Estimates for ideal, clean interfaces

ML-predicted r²SCAN+rVV10 predicts that SmRh(111) [Pm-3m]/SrZrO3(110) [Pm-3m] (remark: this method failed a lab check: work of separation) has a work of separation W_sep of 1.78 J m-2. ML-predicted r²SCAN+rVV10 predicts that R-3m CuGaO2(01-12) on Cmcm SnSe(010) has a work of separation W_sep of 0.64 J m-2. ML-predicted r²SCAN+rVV10 predicts that F-43m AlAs(110) on P4/nmm LaCuOS(001) has a work of separation W_sep of 1.3 J m-2. ML-predicted r²SCAN+rVV10 gives Pd(111) bonded to TaB(101) (CrB structure) (remark: this method has passed no lab check, and failed one on pairs that react) a work of separation W_sep of 4.61 J m-2. ML-predicted r²SCAN+rVV10 gives NdGa2(0001) [P6/mmm]/TaNi3(001) [Pmmn] a work of separation W_sep of 3.43 J m-2. ML-predicted r²SCAN+rVV10 predicts that Pm-3m Fe4N(110) on P21/c LaTaO4(001) (remark: this method failed a lab check: work of separation) has a work of separation W_sep of 1.51 J m-2. ML-predicted r²SCAN+rVV10 gives PtAl(110) [P2_13]/GeTe(11-20) [R3m] (remark: this method failed a lab check: work of separation) a work of separation W_sep of 1.67 J m-2. ML-predicted r²SCAN+rVV10 gives Cu2GeTe3(010) [Imm2]/RbF(100) [Fm-3m] (remark: this method failed a lab check: work of separation) a work of separation W_sep of 0.21 J m-2. ML-predicted r²SCAN+rVV10 predicts that P63/mcm Sc5Ge3(10-10) on P63/mmc Ta2AlC(0001) has a work of separation W_sep of 4.05 J m-2. ML-predicted r²SCAN+rVV10 gives VNi3(112) [I4/mmm]/Si(111) [Fd-3m] (remark: this method failed a lab check: work of separation) a work of separation W_sep of 3.83 J m-2. ML-predicted r²SCAN+rVV10 gives Pb(111) bonded to ReO3(110) (rhenium trioxide structure) (remark: this method has passed no lab check, and failed one on pairs that react) a work of separation W_sep of 0.52 J m-2. ML-predicted r²SCAN+rVV10 predicts that Pnma Co2Si(100) on Im-3m Ta(100) has a work of separation W_sep of 6.05 J m-2.